These calculated values have been blurred a little, so none is exact

Calculations on magnesium on the hafnium site paired with a tin atom occupying a hafnium site in monoclinic HfO2 with approximate HSE06 yield a binding energy of the neutral pair of 0.12 eV.
With approximate HSE06, we obtain for the Hf_In substitutional defect with C on the O sublattice as its nearest neighbour in bixbyite In2O3 in Ia-3 (remark: C_O–Hf_In(+2) has rearranged away from the named sites) a complex binding energy for total charge +2 of -0.46 eV.